## (0001)-oriented Pt3Se4 surface (R-3m)
ML-r2SCAN+D4 results
surface energy: 0.2 J/m2

## SiBCP (P3m1), C migration by the vacancy mechanism, path: the easiest
ML-r2SCAN on a learned potential's paths results
migration barrier: 3.9 eV